Estimated by a model fitted to DFT

{"formula": "F-43m AlP(100) on P213 RuSi(100)", "xc": "estimated r2SCAN+rVV10", "work of separation (WoS) [J m-2]": 2.58}
{"formula": "Nb3S4 (11-20) (P6_3/m) on CaGeN2 (100) (I-42d)", "xc": "estimated r2SCAN+rVV10", "remark": "this method failed a lab check: work of separation", "work of separation (WoS) [J m-2]": 1.81}
{"formula": "TiGa3 (101) (I4/mmm) on Nb2AlC (0001) (P6_3/mmc)", "xc": "estimated r2SCAN+rVV10", "work of separation (WoS) [J m-2]": 3.98}
{"formula": "Zn (0001) (P6_3/mmc) on Ag3PSe4 (010) (Pmn2_1)", "xc": "estimated r2SCAN+rVV10", "remark": "this method failed a lab check: work of separation", "work of separation (WoS) [J m-2]": 0.66}
{"formula": "Au(001) on YSi(010) (CrB structure)", "xc": "estimated r2SCAN+rVV10", "remark": "this method has passed no lab check, and failed one on pairs that react", "interfacial cleavage energy [J m-2]": 2.6}
{"formula": "W (100) (Im-3m) on Cr5B3 (101) (I4/mcm)", "xc": "estimated r2SCAN+rVV10", "work of separation (WoS) [J m-2]": 6.12}
{"formula": "Hf3Al3C5 (0001) (P6_3/mmc) on CdS (110) (F-43m)", "xc": "estimated r2SCAN+rVV10", "remark": "this method failed a lab check: work of separation", "work of separation (WoS) [J m-2]": 1.72}
{"formula": "P4/mmm NbRu(111) on Im-3m Li(110)", "xc": "estimated r2SCAN+rVV10", "work of separation (WoS) [J m-2]": 2.75}